Surrogate-model predictions

Ta-terminated tantalum nitride (0001) (ε-TaN type)–palladium(001) interface by estimated r²SCAN+rVV10 (remark: this method has passed no lab check, and failed one on pairs that react) → interfacial cleavage energy 5.8 J/m2
P6₃/mmc zinc(0001) on top of I4̄2m Ag₂BaGeS₄(001) by estimated r²SCAN+rVV10 (remark: this method failed a lab check: work of separation) → work of separation (WoS) 0.6 J/m2
Pm3̄m cobalt aluminide (110) on top of I4̄3m Pd₁₆S₇(110) by estimated r²SCAN+rVV10 → work of separation (WoS) 3 J/m2
Im3̄m chromium(111) on top of R3̄m KHoS₂(101̄1) by estimated r²SCAN+rVV10 (remark: this method failed a lab check: work of separation) → work of separation (WoS) 1.3 J/m2
Pnna bismuth tantalate (010) on top of Pnna tin tungstate (010) by estimated r²SCAN+rVV10 → work of separation (WoS) 1.5 J/m2
P63/mmc Ti(10-11) on P-31m Ta2N(0001) by estimated r²SCAN+rVV10 → work of separation (WoS) 6.2 J/m2
Pm3̄m CoGa(110) on top of P4₂/mnm CoGa₃(100) by estimated r²SCAN+rVV10 → work of separation (WoS) 2.6 J/m2
Cmcm CaTi₂O₄(021) on top of Cmce gallium(111) by estimated r²SCAN+rVV10 → work of separation (WoS) 2.3 J/m2
P3̄m1 Sb₂Te(0001) on top of P6̄m2 molybdenum monocarbide (101̄0) by estimated r²SCAN+rVV10 → work of separation (WoS) 1.1 J/m2
I4₁/amd dimolybdenum nitride (101) on top of Cmcm YGe(001) by estimated r²SCAN+rVV10 → work of separation (WoS) 3.1 J/m2
P4/mcc tantalum tetratelluride (110) on top of Pm3̄m strontium titanate (110) by estimated r²SCAN+rVV10 (remark: this method failed a lab check: work of separation) → work of separation (WoS) 0.3 J/m2
Fd3̄m carbon(111) on top of Cmcm indium(I) bromide (110) by estimated r²SCAN+rVV10 → work of separation (WoS) 1.2 J/m2
P6̄m2 molybdenum monocarbide (101̄0) on top of Cmcm BaPd(010) by estimated r²SCAN+rVV10 → work of separation (WoS) 1.8 J/m2
Cmc2₁ molybdenum diphosphide (010) on top of Imma zinc orthostannate (011) [spinel (111)] by estimated r²SCAN+rVV10 (remark: this method failed a lab check: work of separation) → work of separation (WoS) 2.2 J/m2
Ta-terminated tantalum nitride (101̄1) (tungsten carbide type)–Pt₃Sn(111) interface by estimated r²SCAN+rVV10 (remark: this method has passed no lab check, and failed one on pairs that react) → interfacial cleavage energy 4.3 J/m2
Pm3̄m barium stannate (110) on top of Fd3̄m gadolinium titanate (110) by estimated r²SCAN+rVV10 → work of separation (WoS) 1.6 J/m2
Pm3̄n niobium-tin(111) on top of R3̄m La₂GeI₂(0001) by estimated r²SCAN+rVV10 (remark: this method failed a lab check: work of separation) → work of separation (WoS) 0.8 J/m2
P6₃/mcm Sc₅Si₃(0001) on top of R3̄m SnSb₂Te₄(0001) by estimated r²SCAN+rVV10 (remark: this method failed a lab check: work of separation) → work of separation (WoS) 2 J/m2
P3̄m1 titanium ditelluride (0001) on top of Fm3̄m rubidium selenide (111) by estimated r²SCAN+rVV10 (remark: this method failed a lab check: work of separation) → work of separation (WoS) 0.2 J/m2
P2/c scandium tantalate (110) on top of Fm3̄m lithium chloride (100) by estimated r²SCAN+rVV10 → work of separation (WoS) 0.5 J/m2
Pca2₁ zirconia(210) on top of Pbca hafnium oxide (011) by estimated r²SCAN+rVV10 → work of separation (WoS) 3.5 J/m2
I4̄2d zinc tin phosphide (110) on top of P4̄3m copper tantalum selenide (110) by estimated r²SCAN+rVV10 → work of separation (WoS) 0.8 J/m2
P6₃/mmc zinc(0001) on top of R3̄m barium hexafluorosilicate (112̄0) by estimated r²SCAN+rVV10 (remark: this method failed a lab check: work of separation) → work of separation (WoS) 0.3 J/m2
P3̄m1 neodymium oxysulfide (0001) on top of 4H silicon carbide (101̄0) by estimated r²SCAN+rVV10 → work of separation (WoS) 1.9 J/m2